Estimates for ideal, clean interfaces

Compound	Method	Remark	Work of separation [J/m²]
Mn<sub>3</sub>Ga(001) (I4/mmm)/CrB(010) (Cmcm)	surrogate r2SCAN+rVV10	-	4.6
Co(110) (Fm-3m)/Bi(01-12) (R-3m)	surrogate r2SCAN+rVV10	-	2.5
P63/mmc Mg(0001) on I-4 Zr3Te(110)	surrogate r2SCAN+rVV10	-	2.4
TaAs(101) (I4<sub>1</sub>md)/TiN(100) (Fm-3m)	surrogate r2SCAN+rVV10	-	1.3
Pb(001) on VN(110) (rock salt structure)	surrogate r2SCAN+rVV10	this method has passed no lab check, and failed one on pairs that react	1.4
Cmcm Fe3Al2Si4(010) on Ama2 Sr2SnS4(100)	surrogate r2SCAN+rVV10	this method failed a lab check: work of separation	1.5
TbAs(100) (Fm-3m)/MoC(10-10) (P-6m2)	surrogate r2SCAN+rVV10	-	2.2
P-6m2 WC(10-10) on Pa-3 RuS2(100)	surrogate r2SCAN+rVV10	this method failed a lab check: work of separation	2.4
Sc<sub>2</sub>C(0001) (P-3m1)/LiGa(111) (Fd-3m)	surrogate r2SCAN+rVV10	-	1.6
RuO<sub>2</sub>(101) (P4<sub>2</sub>/mnm)/LiZn(111) (Fd-3m)	surrogate r2SCAN+rVV10	-	2.2
I41/amd ScVO4(100) on Fm-3m CoO(100)	surrogate r2SCAN+rVV10	-	0.8
Ca(100) (Fm-3m)/Ni<sub>3</sub>Si(100) (Pm-3m)	surrogate r2SCAN+rVV10	-	2.6